Values estimated by a neural network (not simulated directly):

Q: What does ML-r²SCAN+rVV10 give for In3As [R3m]?
A: The interband ε2 (1.25 eV) is 44.